Approximate values: calculated results with some random noise added.

The predicted work of separation for rhombohedral CdCl₂(0001) on top of monoclinic Nb₂O₅(111), using approximate r²SCAN+rVV10, is about 0.4 J/m².
For hexagonal close-packed Os(0001) on top of t-HfO₂(101) (remark: this method failed a lab check: work of separation), the approximate r²SCAN+rVV10 work of separation is about 1.25 J/m².
Result for Fm-3m Ag(111) on P63/mmc Ti2AlC(0001), approximate r²SCAN+rVV10 level, work of separation: 3.04 J/m².
The predicted work of separation for orthorhombic PdSi(011) on top of tetragonal Si₃Ge(110) [diamond structure (100)] (remark: this method failed a lab check: work of separation), using approximate r²SCAN+rVV10, is about 1.90 J/m².
In this work, the work of separation for cubic ZrIr₃(110) on top of rhombohedral BaTiO₃(112̄0) (remark: this method failed a lab check: work of separation) at the approximate r²SCAN+rVV10 level is 1.67 J/m².
At the approximate r²SCAN+rVV10 level, the work of separation for TiN(001) on HfC(001) (rock salt structure) is about 1.48 J/m².
For orthorhombic Y₃Ge₅(010) on top of hexagonal MgTe(112̄0) (remark: this method failed a lab check: work of separation), approximate r²SCAN+rVV10 gives the work of separation as 0.48 J/m².
Entry for tetragonal TiAl(110) on top of tetragonal ZrH₂(101): approximate r²SCAN+rVV10 work of separation = about 2.77 J/m².
Checked the approximate r²SCAN+rVV10 work of separation for D019 Ti₃Al(0001) on top of orthorhombic BaCu₂S₂(100) (remark: this method failed a lab check: work of separation) and got 3.5 J/m².
Checked the approximate r²SCAN+rVV10 work of separation for monoclinic ScNbO₄(110) on top of orthorhombic perovskite GdGaO₃(100) and got 1.97 J/m².
The table lists the approximate r²SCAN+rVV10 work of separation for Pnma MoO3(100) on P4/nmm SnO(001) as 0.4 J/m².
What does approximate r²SCAN+rVV10 give for the work of separation of InSe(0001) (P6₃/mmc) on top of cubic SnTe(111)? about 0.04 J/m².
What does approximate r²SCAN+rVV10 give for the work of separation of a film of Cu(111) on VSi-ended V₃Si(001)? about 3.5 J/m².
For the work of separation for Fe2P-type Pd₂Si(0001) on top of hexagonal Ti₂GaC(0001), the approximate r²SCAN+rVV10 value is 4.2 J/m².
The approximate r²SCAN+rVV10 work of separation for β-Co(100) on top of rock-salt NbN(100) is 2.22 J/m².
